# A fitted model's guesses for materials that may not exist (not simulated directly)

[ML-r2SCAN+rVV10] ML Bi2Te3 on a TaSe2 electrode: unrelaxed interfacial cleavage energy = 0.27 J m-2
[ML-r2SCAN+rVV10] ML MoSi2N4 on a Ga(010) electrode: unrelaxed interfacial cleavage energy = 0.25 J m-2
[ML-r2SCAN+rVV10] ML α-In2Se3 (octahedral In down) on a Mg(10-10) electrode: unrelaxed interfacial cleavage energy = 2.40 J m-2
[ML-r2SCAN+rVV10] monolayer MoSi2N4 on RuAl(110): unrelaxed interfacial cleavage energy = 0.42 J m-2
[ML-r2SCAN+rVV10] monolayer PdS2 on HfTe2: unrelaxed interfacial cleavage energy = 0.26 J m-2
[ML-r2SCAN+rVV10] ML MoSSe (S side down) on a Ru(0001) electrode: unrelaxed interfacial cleavage energy = 1.68 J m-2
[ML-r2SCAN+rVV10] monolayer arsenene on Pb(100): unrelaxed interfacial cleavage energy = 0.35 J m-2
[ML-r2SCAN+rVV10] ML SnSe on a Co(0001) electrode: unrelaxed interfacial cleavage energy = 2.30 J m-2
[ML-r2SCAN+rVV10] ML WSi2N4 on a ZrC(100) electrode: unrelaxed interfacial cleavage energy = 0.38 J m-2
[ML-r2SCAN+rVV10] ML Sb2Te3 on a W(100) electrode: unrelaxed interfacial cleavage energy = 4.44 J m-2
[ML-r2SCAN+rVV10] ML BiOI on a Ti3C2Cl2 electrode: unrelaxed interfacial cleavage energy = 0.22 J m-2
[ML-r2SCAN+rVV10] ML MoSSe (S side down) on a VTe2 electrode: unrelaxed interfacial cleavage energy = 0.30 J m-2
[ML-r2SCAN+rVV10] ML PtTe2 on a Rh(100) electrode: unrelaxed interfacial cleavage energy = 2.18 J m-2
[ML-r2SCAN+rVV10] monolayer PdS2 on Rh(100): unrelaxed interfacial cleavage energy = 2.53 J m-2
[ML-r2SCAN+rVV10] ML MoS2 on a Rh(111) electrode: unrelaxed interfacial cleavage energy = 1.67 J m-2
[ML-r2SCAN+rVV10] monolayer HfS2 on In(101): unrelaxed interfacial cleavage energy = 0.50 J m-2